Surrogate-model predictions

## V3S(110) [I-42m]/Mo3Ge(100) [Pm-3n] stack
estimated r2SCAN+rVV10 results
work of separation per unit area: 3.8 J/m²

## Mg2PN3(100) [Cmc21]/MgTi2O5(001) [Cmcm] stack
estimated r2SCAN+rVV10 results
work of separation per unit area: 1.2 J/m²

## CaTi2O4(010) [Cmcm]/GaN(100) [F-43m] stack
estimated r2SCAN+rVV10 results
remark: this method failed a lab check: work of separation
work of separation per unit area: 3.6 J/m²

## P4/mbm Nb3B2(100) on Fd-3m TiW(100) [bcc (100)]
estimated r2SCAN+rVV10 results
work of separation per unit area: 5.2 J/m²

## Ti(0001) on YAlO3(001) (orthorhombic perovskite structure)
estimated r2SCAN+rVV10 results
remark: this method failed a lab check: a work of adhesion's change between two substrates
interface separation energy: 2.6 J/m²

## P63/mmc PtSb(10-10) on P-6m2 WC(10-10)
estimated r2SCAN+rVV10 results
work of separation per unit area: 1.5 J/m²

## Y3Ge5(010) [Fdd2]/MoSi2(101) [I4/mmm] stack
estimated r2SCAN+rVV10 results
work of separation per unit area: 2.3 J/m²

## Co2B(110) [I4/mcm]/NdSe(100) [Fm-3m] stack
estimated r2SCAN+rVV10 results
work of separation per unit area: 2.6 J/m²

## Pnma PdGe(011) on P63/mmc V2AlC(0001)
estimated r2SCAN+rVV10 results
work of separation per unit area: 3.4 J/m²

## W(110) on ZrSiO4(101) (zircon structure)
estimated r2SCAN+rVV10 results
remark: this method failed a lab check: a work of adhesion's change between two substrates
interface separation energy: 1.7 J/m²

## Ba2Nb5O9(001) [P4/mmm]/ZnAl2Te4(100) [I-4] stack
estimated r2SCAN+rVV10 results
remark: this method failed a lab check: work of separation
work of separation per unit area: 0.7 J/m²

## R-3m KLaS2(0001) on C2221 Y3TaO7(110)
estimated r2SCAN+rVV10 results
work of separation per unit area: 0.4 J/m²

## P63/mmc BaNiO3(11-20) on P42/mnm MgSb2O6(001)
estimated r2SCAN+rVV10 results
work of separation per unit area: 1.8 J/m²

## NiSb2(101) [Pnnm]/TaN(10-10) [P-6m2] stack
estimated r2SCAN+rVV10 results
work of separation per unit area: 0.9 J/m²

## ZrO2(111) [Fm-3m]/CaCrO4(100) [I41/amd] stack
estimated r2SCAN+rVV10 results
work of separation per unit area: 1 J/m²

## Ce(111) on HfO2(210) (polar orthorhombic hafnia structure)
estimated r2SCAN+rVV10 results
remark: this method failed a lab check: a work of adhesion's change between two substrates
interface separation energy: 1.9 J/m²